Estimates, from a fitted model

Columns: ML-estimated volume per atom [Å³/atom]; ML-estimated enthalpy of formation from the elements [eV/atom]
SbSnAsF 23 -0.85
K₃SF 26 -1.94
P212121 KH2In2S2O2Cl 19.1 -1.25
PtH₆Ag₂C₄N₆ 12.9 0.18
CrNbK₃O₄F₅ 15.8 -2.79
InCu₀.₉₇Fe₀.₀₃Ca₀.₀₅O₂ 13.5 -1.41
NaH₄C₆SO₄F₉ 12.0 -1.29
NaTeH₁₂N₄ 11.1 -0.31
CdRb 44 -0.06
Sm₆CoGe₂O₁₄ 13.5 -3.15
YbKBr₄O₁₂ 16.1 -0.67
Sc₂MgF₈ 14.1 -4.12
Rb₁.₉K₀.₁LiZn₂H₅C₄O₁₄ 11.4 -1.64
NaFeSe4Cl4O12 17.7 -0.96
PtInMn 17.9 -0.48
ZnH₆F₄SN 9.5 -1.32
Mo₄Ho₃SrCl₃O₁₅ 16.7 -2.67
Ba₁₄Ge₄Cu₂N₇ 28 -0.70
P1̄ V₃Sr₂NaO₁₀ 14.4 -2.75
Cs₃GeTe₂.₄Se₀.₆ 43 -1.04
NaZn2HTe2O7 14.1 -1.46
Ga₈Ce₁₅N₂₅ 14.4 -1.45
SiHgSeO3F3 14.3 -1.94
RbCu3Te2 25 -0.43